* Pt3Pb in contact with Cd2SeTe(001): ML-r2SCAN energy per unit interface area 0.27 J/m²
* ZrRhSi [Pnma], (120) surface: ML-r2SCAN vacuum work function 4.01 eV
* a-Ge0.5As0.22Se0.28: ML-r2SCAN (remark: a learned potential made the glass) εs 20.7
* C12H8N2O4Se [C2/c]: ML-r²SCAN+rVV10 predicted band gap Eg 2.02 eV
* Al2CdTe4S [Cc]: ML-r2SCAN r2SCAN electronic dielectric constant 7.39
* AlAs/Si0.0625Ge0.875Sn0.0625 on InP(001): ML-HSE06 + spin-orbit coupling (remark: this method failed a lab check) valence-band edge of AlAs above that of Si0.0625Ge0.875Sn0.0625 -1.12 eV
* Cr3(P2O7)2 [P1]: ML-r²SCAN+U B0 88 GPa
* tetragonal LaOCl(001) on a cubic ZnSe(110) substrate: ML-r²SCAN+rVV10 with HSE06 band edges valence-band edge of LaOCl above that of ZnSe -1.91 eV
* a-Hf0.46Te0.28Zr0.21La0.05O1.975: ML-r2SCAN (remark: a learned potential made the glass) εs 18.7
* CsYCd2Te2Se2 [P-3m1], (01-14) surface: ML-r²SCAN+rVV10 E_surf 0.42 J/m²
* MgZrN2 [R-3m], S_N, in the growth environment that most promotes this defect: ML-r²SCAN with HSE06 band edges (remark: further charges may be stable) formation energy for EF in the middle of the band gap 1.26 eV
* GaAs1−xSbx (x = 0.75)/HgxCd1−xS (x = 0.0625) heterostructure, (001) orientation, at the in-plane lattice constant of GaAs0.375Sb0.625: ML-HSE06 + spin-orbit coupling (remark: this method failed a lab check) conduction-band edge of Hg0.0625Cd0.9375S above that of GaAs0.25Sb0.75 -0.54 eV
* BeSiAsP [I2_12_12_1], Cr_Be: ML-HSE06 (remark: further charges may be stable) (0/1-) defect level above the top of the valence band 1.35 eV
* cubic CdSe(110)/orthorhombic Ag3Sn(100) interface: ML-r²SCAN+rVV10 (remark: this method failed a lab check) ideal work of separation (W_sep) 0.86 J/m²
* NiP2TeO9 [Pnma]: ML-r²SCAN+U (remark: without LO-TO splitting) top zone-centre optical mode 1240 cm-1
* Mg2ZrO4 [P4_122]: ML-r²SCAN and PBEsol+U high-frequency dielectric constant ε∞ 3.55